We used a machine-learned model to estimate what the named method would give for every value below; these are not calculations or measurements. Some random noise has been added.

The estimated r2SCAN prediction for the relaxed separation energy per unit area of the CuZn(110)/Ni2Si(210) (Co2Si structure) stack with 10.5 atoms of H per square nanometre between the layers (remark: not checked against measurements) is 1.48 J/m².
Checked the estimated r2SCAN relaxed adhesion energy (work per area to split the interface, minimized over which surface keeps the impurity) for TiN(001) deposited over B at 1/2 monolayer coverage on Mo-ended A15-type Mo3Si(110) (remark: not checked against measurements) and got 1.4 J/m2.
The estimated r2SCAN+rVV10 result for the relaxed separation energy per unit area of Ni(111) on WO3(010) (monoclinic tungsten trioxide structure) with N impurities at 7.2e14 cm⁻² trapped beneath the film (remark: this method failed a lab check: a work of adhesion's change between two substrates) is 0.6 J/m².
This section concerns the Nb(110)/PtCoO2(01-12) (delafossite structure) interface after the addition of B impurities at 2.9e14 cm⁻² (remark: this method has passed no lab check, and failed one on pairs that react), whose work of separation (relaxed separated slabs minus the joined interface, per unit area, with the impurity on its preferred side) in estimated r2SCAN+rVV10 is 3.79 J/m².
Q: What is the estimated r2SCAN interfacial work of separation for an interface holding Mn impurities at 1.4e15 cm⁻² between Pt(111) and SrMoO4(001) (scheelite structure) (remark: not checked against measurements)? A: about 1.4 J/m2.
For In(101) bonded to rock salt-type VC(001) with B impurities at 9.3e14 cm⁻² in between (remark: not checked against measurements), the estimated r2SCAN relaxed separation work (lower of the values for leaving the impurity on the film or on the substrate) is about 0.76 J/m².
Property: film-substrate work of separation (including relaxation, with the impurity remaining on the surface where it is more stable); system: Sn(100) deposited over a sheet density of 9.6e14 Al atoms per cm² on MoB2(10-14) (rhombohedral MoB2 structure) (remark: this method has passed no lab check, and failed one on pairs that react); estimated r2SCAN+rVV10 value: 1.63 J/m2.
We report the estimated r2SCAN+rVV10 relaxed separation work (lower of the values for leaving the impurity on the film or on the substrate) for ZrO2-ended BaZrO3(001) (cubic perovskite structure) covered first with C at 0.58 monolayer coverage and then with TiAl(101) (remark: this method failed a lab check: a work of adhesion's change between two substrates) as 1.1 J/m².
Density functional theory with estimated r2SCAN puts the work of adhesion (energy per area to part the interface into relaxed surfaces, leaving the impurity where the energy is lower) for the interface between TiN(001) and molybdenum disilicide-type WSi2(001) containing 12.2 atoms of N per square nanometre (remark: not checked against measurements) at 0.1 J/m2.
We consider the AgMg(110)/LaScO3(100) (orthorhombic perovskite structure) interface after the addition of 8.7e14 atoms/cm² of H (remark: not checked against measurements), for which the estimated r2SCAN relaxed adhesion energy (work per area to split the interface, minimized over which surface keeps the impurity) is about 1.0 J/m².
Estimated r2SCAN+rVV10 | a layer of Ni(111) on a substrate of LaInO3(100) (orthorhombic perovskite structure) with an amount of Si equivalent to 0.35 ML sandwiched between them (remark: this method failed a lab check: a work of adhesion's change between two substrates) | work of separation (relaxed separated slabs minus the joined interface, per unit area, with the impurity on its preferred side) | about 1.92 J/m²
Estimated r2SCAN predicts the relaxed work of separation (impurity left on the energetically preferred surface) for an interface holding a sheet density of 9.9e14 S atoms per cm² between Cu(111) and Zr-ended aluminium diboride-type ZrB2(0001) (remark: not checked against measurements) to be 1.3 J/m².
Estimated r2SCAN | the Ni(001)/N-ended TaN(11-21) (ε-TaN structure) boundary decorated with 6.7 N atoms per square nanometre (remark: not checked against measurements) | relaxed work of adhesion | about 1.3 J/m2
Checked the estimated r2SCAN+rVV10 separation energy per unit area (after relaxation, impurity kept on the side that minimizes the energy) for the Pt(111)-on-Li2O(111) (antifluorite structure) interface carrying 9.5e14 Cr atoms per square centimetre (remark: this method failed a lab check: a work of adhesion's change between two substrates) and got about 1.6 J/m².
The short answer is that the estimated r2SCAN film-substrate work of separation (including relaxation, with the impurity remaining on the surface where it is more stable) for Ni(001) in contact with corundum-type Al2O3(11-20) across an interface containing C at an areal density of 12.6 nm^-2 (remark: not checked against measurements) is 0.0 J/m2.
